ML-HSE06 with spin–orbit coupling predicts that the CdSe–CdxMg1−xSe (x = 0.8125) heterointerface, (001) orientation, at the in-plane lattice constant of Zn0.5Cd0.5Se (remark: this method failed a lab check) has an electron barrier from the first layer into the second of 0.22 eV.

ML-HSE06 with spin–orbit coupling predicts that the In0.875Ga0.125As0.375P0.625–InxAl1−xAs (x = 0.5) heterointerface, (001) orientation, at the in-plane lattice constant of AlAs0.6875Sb0.3125 (remark: this method failed a lab check) has an electron barrier from the first layer into the second of 0.40 eV.

ML-HSE06 with spin–orbit coupling gives the InxGa1−xSb (x = 0.0625)–InxAl1−xSb (x = 0.1875) heterointerface, (001) orientation, at the in-plane lattice constant of InAs (remark: this method failed a lab check) an electron barrier from the first layer into the second of 0.43 eV.

ML-HSE06 with spin–orbit coupling predicts that the InxAl1−xAs (x = 0.6875)–In0.4375Al0.5625As0.9375Sb0.0625 heterointerface, (001) orientation, at the in-plane lattice constant of InAs (remark: this method failed a lab check) has an electron barrier from the first layer into the second of 0.28 eV.

ML-HSE06 with spin–orbit coupling predicts that the In0.0625Al0.9375As0.5625P0.4375–Al0.4375Ga0.5625As0.375P0.625 heterointerface, (001) orientation, at the in-plane lattice constant of GaAs0.875P0.125 (remark: this method failed a lab check) has an electron barrier from the first layer into the second of 0.14 eV.

ML-HSE06 with spin–orbit coupling predicts that the In0.75Al0.125Ga0.125As–In0.5Al0.5As0.5Sb0.5 heterointerface, (001) orientation, at the in-plane lattice constant of InP0.4375Sb0.5625 (remark: this method failed a lab check) has an electron barrier from the first layer into the second of 0.72 eV.

ML-HSE06 with spin–orbit coupling predicts that Si0.96875Ge0.03125/Al0.125Ga0.875As on Ge(110) (remark: this method failed a lab check) has an electron barrier from the first layer into the second of 0.46 eV.

ML-HSE06 with spin–orbit coupling gives the Al0.0625Ga0.9375As0.8125Sb0.1875–GaAs1−xPx (x = 0.625) heterointerface, (110) orientation, at the in-plane lattice constant of In0.5625Al0.4375P (remark: this method failed a lab check) an electron barrier from the first layer into the second of 0.06 eV.

ML-HSE06 with spin–orbit coupling gives the Si1−xGex (x = 0.34375)–InxGa1−xAs (x = 0.5) heterointerface, (001) orientation, at the in-plane lattice constant of GaAs (remark: this method failed a lab check) an electron barrier from the first layer into the second of 0.01 eV.

ML-HSE06 with spin–orbit coupling gives Zn0.4375Cd0.5625Se/In0.8125Ga0.1875As on GaSb(110) (remark: this method failed a lab check) an electron barrier from the first layer into the second of -0.41 eV.

ML-HSE06 with spin–orbit coupling gives the Si1−xGex (x = 0.84375)–Si1−xGex (x = 0.4375) heterointerface, (001) orientation, at the in-plane lattice constant of Si0.3125Ge0.6875 (remark: this method failed a lab check) an electron barrier from the first layer into the second of -0.36 eV.

ML-HSE06 with spin–orbit coupling gives In0.6875Al0.3125P/In0.25Al0.75As0.75P0.25 on Ge(110) (remark: this method failed a lab check) an electron barrier from the first layer into the second of -0.11 eV.

ML-HSE06 with spin–orbit coupling gives the InP–Al0.8125Ga0.1875As0.6875Sb0.3125 heterointerface, (001) orientation, at the in-plane lattice constant of InP (remark: this method failed a lab check) an electron barrier from the first layer into the second of 0.57 eV.

ML-HSE06 with spin–orbit coupling predicts that the InxGa1−xAs (x = 0.875)–InxAl1−xSb (x = 0.1875) heterointerface, (001) orientation, at the in-plane lattice constant of Al0.9375Ga0.0625Sb (remark: this method failed a lab check) has an electron barrier from the first layer into the second of 1.49 eV.

ML-HSE06 with spin–orbit coupling predicts that the InxAl1−xAs (x = 0.25)–ZnS1−xTex (x = 0.5625) heterointerface, (110) orientation, at the in-plane lattice constant of GaAs (remark: this method failed a lab check) has an electron barrier from the first layer into the second of 0.27 eV.

ML-HSE06 with spin–orbit coupling gives the InxGa1−xAs (x = 0.75)–In0.3125Ga0.6875As0.6875P0.3125 heterointerface, (001) orientation, at the in-plane lattice constant of GaAs (remark: this method failed a lab check) an electron barrier from the first layer into the second of 0.43 eV.